Estimates, from a fitted model

ML-estimated band-gap energy [eV]
CuCr₂O₃.₉₇Se₀.₀₃: 1.64
GePBr: 2.34
Rb₁.₄₄Mn₃.₇₅Ti₄.₂₅O₁₆: 1.89
Cu₂SeWS₆: 1.61
Hg0.78Cd0.22Se: 0.48
Te₀.₂Se₀.₈ (space group #152): 1.38
La6ReO11: 1.93
Fe₂W₄ClO₁₂: 1.76
Ba₁.₉₆Sr₀.₀₄PtZrO₆: 2.42
Na₆Se₃O₉F₄: 5.16
Tb₂Dy₃V₈Fe₃O₃₂: 2.14
Si1.94Ge0.06H2O3 (space group R-3): 7.30
V₀.₀₀₆ZnP₀.₀₃₄O (space group #186): 3.32
Ba₃FeS₄F₀.₁Cl₀.₉: 1.65
KYCd₂SSe₃: 2.39
Tl2Ge0.92Sn0.08Te3: 0.45
Ba₃Al₄Sb₃As₃: 0.93
Zn₁.₂₅Cd₁.₇₅P₂: 0.93
NaYb(PSe₃)₂: 1.33
Sr₂Hg₃Cl₂O₄: 2.87
Ba₀.₉Sr₀.₁Tm₂O₄ (space group #62): 5.17
Na₂Sn(AsSe₃)₂: 1.58
Tb₃AlAg₄Se₈: 1.78
ScGaO₃: 4.93
LiNb₀.₉₅Ru₀.₀₅WO₆: 2.98
CsK₂SeO₆: 4.36
SnSe0.2S1.8: 1.94
SbHN₂: 2.65
MnTe₃O₈: 2.62
ordered Sn₀.₅Si₀.₅S₂: 3.11
Sc₀.₂Ga₀.₈N (space group #186): 3.57
RbSnAsS3.75O1.25: 2.51